Machine-learning estimates, not calculations

Formula & Functional & Remark & Work of separation [J/m²] \\
\hline
BaCO$_3$(100) [Pnma]/La$_2$O$_3$(0001) [P$\bar{3}$m1] interface & ML-r²SCAN+rVV10 & - & 0.8 \\
P-6m2 WC(10-11) on P63/mmc NbSe2(0001) & ML-r²SCAN+rVV10 & - & 1.9 \\
Ag(100) [Fm$\bar{3}$m]/Cu$_2$CdSiTe$_4$(103) [I$\bar{4}$2m] interface & ML-r²SCAN+rVV10 & this method failed a lab check: work of separation & 1 \\
P-62m Pd2Ge(11-21) on P63/mmc K3As(0001) & ML-r²SCAN+rVV10 & this method failed a lab check: work of separation & 1 \\
TiAl(101) [P4/mmm]/BeS(110) [F$\bar{4}$3m] interface & ML-r²SCAN+rVV10 & this method failed a lab check: work of separation & 1.3 \\
Fdd2 Y3Ge5(001) on I41/amd Mo2N(001) & ML-r²SCAN+rVV10 & - & 3.7 \\
Nb$_3$Al$_2$C(100) [P4$_1$32]/LaTe(100) [Fm$\bar{3}$m] interface & ML-r²SCAN+rVV10 & - & 1.7 \\
Ta$_3$S$_2$(010) [Aem2]/TaO$_2$(101) [P4$_2$/mnm] interface & ML-r²SCAN+rVV10 & - & 0.7 \\
Pt$_2$B(0001) [P6$_3$/mmc]/MgO(100) [Fm$\bar{3}$m] interface & ML-r²SCAN+rVV10 & this method failed a lab check: work of separation & 1.1 \\
MgAl$_2$O$_4$(100) [Fd$\bar{3}$m]/ZnSe(100) [F$\bar{4}$3m] interface & ML-r²SCAN+rVV10 & - & 1.8 \\
Mo(110) in contact with Ta-terminated TaN(0001) (tungsten carbide type) & ML-r²SCAN+rVV10 & this method has passed no lab check, and failed one on pairs that react & 6.5 \\
TiB(101) [Pnma]/TiGa$_3$(001) [I4/mmm] interface & ML-r²SCAN+rVV10 & - & 3.9 \\
Ni$_3$Si(111) [Pm$\bar{3}$m]/BN(111)B [F$\bar{4}$3m] interface & ML-r²SCAN+rVV10 & this method failed a lab check: work of separation & 3.1 \\
I4/mcm Ir3Si(101) on P4/mmm FePt(001) & ML-r²SCAN+rVV10 & - & 4.8 \\
TiSe$_2$(0001) [P$\bar{3}$m1]/PbS(100) [Fm$\bar{3}$m] interface & ML-r²SCAN+rVV10 & this method failed a lab check: work of separation & 0.4 \\
Pm-3n W(110) on P63/mmc MnBi(10-10) & ML-r²SCAN+rVV10 & - & 3 \\
Nb$_2$B$_3$(111) [Cmcm]/Nb$_2$C(100) [Pnma] interface & ML-r²SCAN+rVV10 & - & 4.3 \\
Sc(0001) in contact with Al-terminated 211 MAX-type Ti$_2$AlN(0001) & ML-r²SCAN+rVV10 & this method has passed no lab check, and failed one on pairs that react & 3 \\
Zr(0001) in contact with HfO$_2$(110) (polar orthorhombic hafnia type) & ML-r²SCAN+rVV10 & this method failed a lab check: a work of adhesion's change between two substrates & 2.4 \\
Pnnm Pd2B(101) on P42/mnm MoO2(101) & ML-r²SCAN+rVV10 & - & 2.1 \\
Sr$_2$B$_2$O$_5$(001) [P2$_1$/c]/RbCaF$_3$(110) [Pm$\bar{3}$m] interface & ML-r²SCAN+rVV10 & - & 0.7 \\
TaMoN(001) [P4/nmm]/Ti(10$\bar{1}$1) [P6$_3$/mmc] interface & ML-r²SCAN+rVV10 & - & 3.4 \\
P6/mmm BaAg5(10-10) on R-3m Sr2NI(10-14) & ML-r²SCAN+rVV10 & this method failed a lab check: work of separation & 0.8 \\
I-42d AgAlTe2(101) on R-3m Bi2Te3(0001) & ML-r²SCAN+rVV10 & - & 0.2 \\
NdCd(110) [Pm$\bar{3}$m]/CsAu(110) [Pm$\bar{3}$m] interface & ML-r²SCAN+rVV10 & this method failed a lab check: work of separation & 1 \\
Re(0001) in contact with wurtzite-type BeO(10$\bar{1}$0) & ML-r²SCAN+rVV10 & this method failed a lab check: a work of adhesion's change between two substrates & 0.9 \\
NbRu(101) [P4/mmm]/KLaTe$_2$(0001) [R$\bar{3}$m] interface & ML-r²SCAN+rVV10 & this method failed a lab check: work of separation & 0.3 \\
InTe(111) [Fm$\bar{3}$m]/NiSb(10$\bar{1}$1) [P6$_3$/mmc] interface & ML-r²SCAN+rVV10 & - & 1.6 \\
PtSn$_2$(110) [Fm$\bar{3}$m]/VRh$_3$(110) [Pm$\bar{3}$m] interface & ML-r²SCAN+rVV10 & - & 3.4 \\
Pd(100) [Fm$\bar{3}$m]/YIr$_2$(111) [Fd$\bar{3}$m] interface & ML-r²SCAN+rVV10 & - & 4.2 \\
CuAu$_3$(100) [Pm$\bar{3}$m]/SrSnO$_3$(010) [Pnma] interface & ML-r²SCAN+rVV10 & this method failed a lab check: work of separation & 1.6 \\
Ni$_3$Se$_2$(10$\bar{1}$1) [R32]/YSi$_2$(001) [I4$_1$/amd] interface & ML-r²SCAN+rVV10 & - & 1.3 \\